Estimates, from a fitted model

For each compound: ML-estimated thermal conductivity [W/(m K)]; ML-estimated Young's modulus [gigapascals]; ML-estimated bulk modulus [GPa]; ML-estimated Debye temperature [K]; ML-estimated enthalpy of formation [eV/atom]
Sm2Hf2O7 1.96, 235, 175, 459, -3.8
Sr4InRu3O12 1.96, 142, 157, 403, -2.2
Cs2Ni3S4 1.73, 30.6, 24.8, 181, -0.9
Mg8Ge3Si 3.90, 105, 54, 496, -0.33
Sn0.06Mo0.94P 23.2, 304, 201, 530, -0.62
Ba0.1Cd0.9Br2 0.72, 25.2, 21.4, 146, -1.2
YAlSb 18.0, 96, 66, 280, -0.8
La7Cs2 7.2, 20.1, 12.0, 107, 0.03
CeSbS2O 0.91, 75, 68, 256, -1.9
CoCuSnS4 2.02, 88, 83, 319, -0.53
Rh3Tl2S1.8Se0.2 7.0, 97, 88, 223, -0.36
MoI2O6 2.12, 56, 36.4, 242, -1.0
Nd0.01Yb0.99SbO4 5.6, 196, 161, 439, -2.7
cubic Li0.95Ag0.05I [#225] 0.80, 27.4, 19.7, 188, -1.4
InGePd3 16.3, 120, 137, 233, -0.56
orthorhombic As2Cr0.95Ge0.05 [#58] 5.0, 186, 117, 419, -0.23
Ge0.75CuSn1.25O4 2.81, 102, 86, 356, -1.6
BaNi2As1.81P0.19 13.7, 79, 67, 243, -0.73
NaAlTiO4 2.79, 107, 82, 532, -3.1
Gd2.98Fe5Pb0.02O12 4.49, 182, 157, 494, -2.5
Al0.8In1.2S3 1.25, 52, 41.4, 260, -1.0
ZrGe 16.2, 192, 130, 416, -0.9
AgSn2Cl3 0.465, 26.8, 27.3, 161, -0.8
Sm3Al5O12 8.3, 262, 181, 638, -3.6